# Learned estimates of DFT results for known or invented materials

## HfAg gate electrode on a-ZrO<sub>2</sub>
ML-r²SCAN results
remark: a learned potential made the glass
unrelaxed work of separation: 2.68 J/m²

## Ga<sub>3</sub>La gate electrode on a-Al<sub>2</sub>O<sub>3</sub>
ML-r²SCAN results
remark: a learned potential made the glass
unrelaxed work of separation: 1.59 J/m²

## crystalline SbAl gate electrode on a-Al<sub>2</sub>O<sub>3</sub>
ML-r²SCAN results
remark: a learned potential made the glass
unrelaxed work of separation: 1.56 J/m²

## largely disordered CaRh gate electrode on a-Al<sub>2</sub>O<sub>3</sub>, with 4.5 O/nm² at the interface
ML-r²SCAN results
remark: a learned potential made the glass
unrelaxed work of separation: 3.02 J/m²

## largely disordered CaCr gate electrode on a-ZrO<sub>2</sub>
ML-r²SCAN results
remark: a learned potential made the glass
unrelaxed work of separation: 3.87 J/m²

## crystalline Nb<sub>3</sub>ZrN<sub>4</sub> gate electrode on a-ZrO<sub>2</sub>
ML-r²SCAN results
remark: a learned potential made the glass
unrelaxed work of separation: 2.32 J/m²

## HfSi<sub>3</sub> gate electrode on a-SiO<sub>2</sub>
ML-r²SCAN results
remark: a learned potential made the glass
unrelaxed work of separation: 0.62 J/m²

## largely disordered NbTl gate electrode on a-ZrO<sub>2</sub>
ML-r²SCAN results
remark: a learned potential made the glass
unrelaxed work of separation: 1.24 J/m²

## crystalline MoOsC<sub>2</sub> gate electrode on a-ZrO<sub>2</sub>, with 4.5 O/nm² at the interface
ML-r²SCAN results
remark: a learned potential made the glass
unrelaxed work of separation: 3.02 J/m²

## Ta<sub>3</sub>Ca gate electrode on a-HfO<sub>2</sub>, with 7 O/nm² at the interface
ML-r²SCAN results
remark: a learned potential made the glass
unrelaxed work of separation: 2.81 J/m²

## crystalline NbAlN<sub>2</sub> gate electrode on a-ZrO<sub>2</sub>, with 7 O/nm² at the interface
ML-r²SCAN results
remark: a learned potential made the glass
unrelaxed work of separation: 5.05 J/m²

## crystalline Cr<sub>3</sub>Hf gate electrode on a-Al<sub>2</sub>O<sub>3</sub>, with 7 O/nm² at the interface
ML-r²SCAN results
remark: a learned potential made the glass
unrelaxed work of separation: 2.55 J/m²